Estimated by a model fitted to DFT

ML-HSE06 predicts that As substituting for N directly beside the Fe_Al substitutional defect in wurtzite AlN (remark: shallow levels aren't counted) has a transition level above valence band (+1/0) of 1.86 eV.

ML-predicted HSE06 predicts that Fe on the Hf site paired with substitutional Mo on the Hf sublattice in monoclinic HfO2 (remark: shallow levels aren't counted) has a (+3/+2) level measured from the valence band maximum of 0.24 eV.

estimated HSE06 predicts that a complex of As substituting for Ga and substitutional C on the N sublattice in wurtzite GaN (P63mc) (remark: shallow levels aren't counted) has a ε(+1/-1) − E_V of 3.1 eV.

surrogate HSE06 predicts that a single Fe atom replacing Zr immediately neighbouring the Na_i defect in Hf0.5Zr0.5O2 in hafnia's polar orthorhombic form, with Hf and Zr in alternate (001) planes (remark: shallow levels aren't counted) has a -2/-3 level relative to the VBM of 5.37 eV.

ML-estimated HSE06 gives Ge at a site normally held by Si as a nearest neighbour of interstitial N in low quartz (SiO2) (remark: shallow levels aren't counted) a transition level above valence band (+1/0) of 2.61 eV.

ML-estimated HSE06 predicts that a single Ca atom replacing Zr immediately neighbouring one La atom in place of a host Zr atom in zircon, ZrSiO4 (remark: shallow levels aren't counted) has a transition level above valence band (+1/0) of 0.17 eV.

surrogate HSE06 gives beryllium in place of one indium atom next to beryllium replacing an indium atom in bixbyite In2O3 (Ia-3) (remark: shallow levels aren't counted) a 0/-1 thermodynamic level (from VBM) of 1.7 eV.

ML-HSE06 gives the nearest-neighbour configuration of the Ba-on-Ga substitution and a single I atom replacing O in β-Ga2O3 (remark: shallow levels aren't counted) a E(+3/+2) − E_VBM of 0.61 eV.

estimated HSE06 gives one Ni atom in an interstitial position paired with one O atom in an interstitial position at nearest-neighbour distance in monoclinic ZrO2 (remark: shallow levels aren't counted) a +2/0 level, VBM-referenced of 1.92 eV.

estimated HSE06 gives a complex of zirconium in place of one aluminum atom and an extra, interstitial iron atom in α-Al2O3 (remark: shallow levels aren't counted) a +1/0 level, VBM-referenced of 5.96 eV.

ML-HSE06 predicts that a nearest-neighbor pair of a missing Zn atom and Ca on the Zn site in wurtzite ZnO (remark: shallow levels aren't counted) has a E(0/-1) − E_VBM of 0.8 eV.

surrogate HSE06 gives Al at a site normally held by Ti adjacent to the Ag_Ti substitutional defect in rutile TiO2 (P42/mnm) (remark: shallow levels aren't counted) a thermodynamic 0/-1 level above the valence band of 0.59 eV.

estimated HSE06 predicts that Al on C's site next to La on C's site in C (Fd-3m) (remark: shallow levels aren't counted) has a position of the -1/-2 level above the VBM of 5.28 eV.

estimated HSE06 gives the As_Si-N_i complex in zinc-blende SiGe (F-43m) (an ordered alloy) (remark: shallow levels aren't counted) a +1/0 level relative to the VBM of 0.13 eV.

ML-predicted HSE06 gives the first-neighbour pair formed by substitutional Mg on the Hf site and one Al atom in place of a host Si atom in hafnon, HfSiO4 (remark: shallow levels aren't counted) a 0/-1 charge-state transition energy above the VBM of 0.88 eV.

surrogate HSE06 predicts that an extra N atom between lattice sites with Sr occupying one Zn site as its nearest neighbour in InGaZnO4 (P2/m) (an ordered alloy) (remark: shallow levels aren't counted) has a +3/+2 charge-state transition energy above the VBM of 0.25 eV.